# A fitted model's guesses for materials that may not exist

When Dy4Y12In3Sb2Se11 in Cmm2, No. 35 is calculated with ML-DFT-r2SCAN (remark: without LO-TO splitting), the highest Γ-point phonon frequency is 222 cm^-1. We ran ML-DFT-r2SCAN on Cs2Sr2Te3 in R-3m (remark: without LO-TO splitting) and found that its highest Γ-point phonon frequency is 142 cm^-1. When Zr2SnO5 in P-1, No. 2 is calculated with ML-DFT-r2SCAN (remark: without LO-TO splitting), the highest Γ-point phonon frequency is 738 cm^-1. We ran ML-DFT-r2SCAN on Na3Ca2NbO6 in Fddd, No. 70 (remark: without LO-TO splitting) and found that its highest Γ-point phonon frequency is 654 cm^-1. When SrFe4O7 in Pmn21, No. 31 is calculated with ML-DFT-r2SCAN (remark: without LO-TO splitting), the highest Γ-point phonon frequency is 804 cm^-1. We ran ML-DFT-r2SCAN on CaHoAl3O7 in P21, No. 4 (remark: without LO-TO splitting) and found that its highest Γ-point phonon frequency is 928 cm^-1. When Sm2SnO5 in Pnma, No. 62 is calculated with ML-DFT-r2SCAN (remark: without LO-TO splitting), the highest Γ-point phonon frequency is 711 cm^-1. We ran ML-DFT-r2SCAN on Tb3FeTeSe3 in P-6m2, No. 187 (remark: without LO-TO splitting) and found that its highest Γ-point phonon frequency is 246 cm^-1. When DyAsO4 in I41/amd, No. 141 is calculated with ML-DFT-r2SCAN (remark: without LO-TO splitting), the highest Γ-point phonon frequency is 901 cm^-1. When Ba3Fe10GeO20 in C2/m, No. 12 is calculated with ML-DFT-r2SCAN (remark: without LO-TO splitting), the highest Γ-point phonon frequency is 782 cm^-1. We ran ML-DFT-r2SCAN on Sr2NI in P63/mmc, No. 194 (remark: without LO-TO splitting) and found that its highest Γ-point phonon frequency is 401 cm^-1. When Mg2Rh2In in P4/mbm, No. 127 is calculated with ML-DFT-r2SCAN (remark: without LO-TO splitting), the highest Γ-point phonon frequency is 296 cm^-1.